Neural-network predictions for real and hypothetical materials:

ML-r2SCAN+rVV10 with HSE06 band edges run on HfS2(0001)/HfGeO4(001) heterointerface finished: Ev(HfS2) - Ev(HfGeO4) = 2.08 eV
ML-r2SCAN+rVV10 with HSE06 band edges run on SrF2(110)/SrAu2O4(110) heterointerface finished: Ev(SrF2) - Ev(SrAu2O4) = -3.18 eV
ML-r2SCAN+rVV10 with HSE06 band edges run on Ga4GeO8(20-1)/LiCl(100) heterointerface, fit 2 finished: Ev(Ga4GeO8) - Ev(LiCl) = -1.91 eV
ML-r2SCAN+rVV10 with HSE06 band edges run on CaCrO4(101)/Ge(110) heterointerface, fit 2 finished: Ev(CaCrO4) - Ev(Ge) = -3.48 eV
ML-r2SCAN+rVV10 with HSE06 band edges run on SrHfO3(010)/Ba3SiO5(001) heterointerface, fit 2 finished: Ev(SrHfO3) - Ev(Ba3SiO5) = -1.59 eV
ML-r2SCAN+rVV10 with HSE06 band edges run on KO(110)/Rb2O(110) heterointerface, fit 3 finished: Ev(KO) - Ev(Rb2O) = -0.86 eV
ML-r2SCAN+rVV10 with HSE06 band edges run on ZnSe(100)/CaTiO3(010) heterointerface finished: Ev(ZnSe) - Ev(CaTiO3) = 1.94 eV
ML-r2SCAN+rVV10 with HSE06 band edges run on La2Si2O7(011)/GaSb(110) heterointerface finished: Ev(La2Si2O7) - Ev(GaSb) = -2.90 eV
ML-r2SCAN+rVV10 with HSE06 band edges run on KF(100)/InSe(0001) (P-6m2) heterointerface finished: Ev(KF) - Ev(InSe) = -2.30 eV
ML-r2SCAN+rVV10 with HSE06 band edges run on R-3 SbI3(10-11) on R-3 CaSnF6(01-12) finished: Ev(SbI3) - Ev(CaSnF6) = 5.07 eV
ML-r2SCAN+rVV10 with HSE06 band edges run on Cu2SnS3(010)/Bi2O2Te(101) heterointerface finished: Ev(Cu2SnS3) - Ev(Bi2O2Te) = -0.14 eV
ML-r2SCAN+rVV10 with HSE06 band edges run on ScF3(110)/hexagonal MoTe2(0001) heterointerface finished: Ev(ScF3) - Ev(MoTe2) = -6.75 eV
ML-r2SCAN+rVV10 with HSE06 band edges run on BaI2(100)/t-ZrO2(001) heterointerface finished: Ev(BaI2) - Ev(ZrO2) = 2.14 eV
ML-r2SCAN+rVV10 with HSE06 band edges run on InBr(010)/NaH(100) heterointerface finished: Ev(InBr) - Ev(NaH) = 1.07 eV
ML-r2SCAN+rVV10 with HSE06 band edges run on AgGaS2(101)/ScAlO3(001) heterointerface finished: Ev(AgGaS2) - Ev(ScAlO3) = 2.23 eV
ML-r2SCAN+rVV10 with HSE06 band edges run on K2PtS2(001)/orthorhombic CaSnO3(001) heterointerface finished: Ev(K2PtS2) - Ev(CaSnO3) = 3.29 eV
ML-r2SCAN+rVV10 with HSE06 band edges run on Rh2S3(100)/Te(10-10) heterointerface finished: Ev(Rh2S3) - Ev(Te) = -0.45 eV
ML-r2SCAN+rVV10 with HSE06 band edges run on rhombohedral Ga2O3(01-12)/Cu3NbSe4(100) heterointerface finished: Ev(Ga2O3) - Ev(Cu3NbSe4) = -2.07 eV
ML-r2SCAN+rVV10 with HSE06 band edges run on Pm-3m CsAu(110) on Pmmn CrSBr(001) finished: Ev(CsAu) - Ev(CrSBr) = 1.93 eV
ML-r2SCAN+rVV10 with HSE06 band edges run on Fm-3m NaCl(100) on R-3m Bi2GeTe4(0001) finished: Ev(NaCl) - Ev(Bi2GeTe4) = -2.52 eV
ML-r2SCAN+rVV10 with HSE06 band edges run on MgB4(100)/RbLuSe2(0001) heterointerface finished: Ev(MgB4) - Ev(RbLuSe2) = 1.26 eV
ML-r2SCAN+rVV10 with HSE06 band edges run on CuGaO2(01-12)/orthorhombic CaSnO3(100) heterointerface, fit 2 finished: Ev(CuGaO2) - Ev(CaSnO3) = 2.45 eV
ML-r2SCAN+rVV10 with HSE06 band edges run on NaInSe2(10-14)/BaSnO3(110) heterointerface finished: Ev(NaInSe2) - Ev(BaSnO3) = 2.22 eV
ML-r2SCAN+rVV10 with HSE06 band edges run on ZnRh2O4(110)/GaSe(0001) (P6_3/mmc) heterointerface finished: Ev(ZnRh2O4) - Ev(GaSe) = -0.49 eV
ML-r2SCAN+rVV10 with HSE06 band edges run on P21/c ZrO2(111) on R-3m Sr2NI(10-11), fit 2 finished: Ev(ZrO2) - Ev(Sr2NI) = -3.42 eV
ML-r2SCAN+rVV10 with HSE06 band edges run on CaZn2As2(0001)/GeSb2Te4(0001) heterointerface finished: Ev(CaZn2As2) - Ev(GeSb2Te4) = 0.41 eV
ML-r2SCAN+rVV10 with HSE06 band edges run on SrWO4(101)/BeO(10-10) heterointerface finished: Ev(SrWO4) - Ev(BeO) = 0.09 eV
ML-r2SCAN+rVV10 with HSE06 band edges run on P-4m2 Ga2AsP(100) [zincblende (110)] on Pnma MoO3(100) finished: Ev(Ga2AsP) - Ev(MoO3) = 2.83 eV
ML-r2SCAN+rVV10 with HSE06 band edges run on Immm CsS(101) on Pbca PdS2(001) finished: Ev(CsS) - Ev(PdS2) = 0.20 eV
ML-r2SCAN+rVV10 with HSE06 band edges run on F-43m SiC(110) on P4/nmm SnO(001) finished: Ev(SiC) - Ev(SnO) = -1.07 eV
ML-r2SCAN+rVV10 with HSE06 band edges run on Fm-3m NaCl(110) on Pnma SrCaSn(001) finished: Ev(NaCl) - Ev(SrCaSn) = -5.63 eV
ML-r2SCAN+rVV10 with HSE06 band edges run on SiO2(110) (I-42d)/YCuO2(11-20) heterointerface finished: Ev(SiO2) - Ev(YCuO2) = -3.19 eV